amorphous Ta52La26Hf22 oxide
functional: ML-r2SCAN with HSE06's shift
remark: a learned potential made the glass; this method failed a lab check
predicted Tauc gap: 4.94 eV